Learned estimates of DFT results for known or invented materials:

ML-r2SCAN meta-GGA run on amorphous Si67Y24Al9 oxide (remark: a learned potential made the glass) finished: E_form = -3.14 eV/atom
ML-r2SCAN meta-GGA run on SrNd2CdO5 (space group I4/mcm), (102) slab finished: surface energy = 1.02 J/m2
an ML model of the study of adsorption in HSE06 (starting from r2SCAN+rVV10's structures) run on ordered Al0.5Ga1.5SnTe0.25Se0.75 (space group P3121), (11-20) slab finished: adsorption energy E_ads of O at the HSE06 level = -0.56 eV
ML-r2SCAN meta-GGA run on Ta–Ti–B glass (37 at.% Ta, 33 at.% Ti and 30 at.% B) (remark: a learned potential made the glass) finished: E_form = -0.25 eV/atom
ML-r2SCAN+rVV10 run on amorphous Si-Al-O-N (cation ratio Si:Al = 70:30, N/(N+O) = 0.82) (remark: a learned potential made the glass) finished: dens. = 3.02 g/cm³
ML-HSE06 hybrid DFT run on Cs2V5O13 (space group I4mm) finished: ε∞ = 3.19
ML-r2SCAN meta-GGA run on MnCoGaZn (space group F-43m) finished: formation energy per atom = -0.13 eV/atom
ML-r2SCAN+rVV10 run on AgCu2SiS4 (space group I-42m), (211) surface finished: surface energy = 0.66 J/m2